## Im-3m Ta(100) on P42/mnm SnO2(110)
ML-r²SCAN+rVV10 with HSE06 band edges results
remark: this method failed a lab check
hole barrier: 3.33 eV

## tetragonal LiOH(001) contacted by cubic ErSb(100)
ML-r²SCAN+rVV10 with HSE06 band edges results
remark: this method failed a lab check; 4f levels left out
hole barrier: 4.28 eV

## monoclinic LaNbO$_{4}$(110) contacted by tetragonal ZrH$_{2}$(112)
ML-r²SCAN+rVV10 with HSE06 band edges results
remark: this method failed a lab check
hole barrier: 4.40 eV

## monoclinic Ta$_{2}$O$_{5}$(100) contacted by rhombohedral Ti$_{2}$O$_{3}$(01$\bar{1}$2)
ML-r²SCAN+rVV10 with HSE06 band edges results
remark: this method failed a lab check
hole barrier: 4.25 eV

## cubic RbI(100) contacted by cubic LuMg(100)
ML-r²SCAN+rVV10 with HSE06 band edges results
remark: this method failed a lab check
hole barrier: 4.21 eV

## Fm-3m Al(111) on Fm-3m PbSe(100)
ML-r²SCAN+rVV10 with HSE06 band edges results
remark: this method failed a lab check
hole barrier: 0.55 eV

## cubic GaN(110) contacted by trigonal Ag$_{2}$F(01$\bar{1}$1)
ML-r²SCAN+rVV10 with HSE06 band edges results
remark: this method failed a lab check
hole barrier: 1.42 eV

## orthorhombic CaCl$_{2}$(010) contacted by cubic Fe(100)
ML-r²SCAN+rVV10 with HSE06 band edges results
remark: this method failed a lab check
hole barrier: 4.52 eV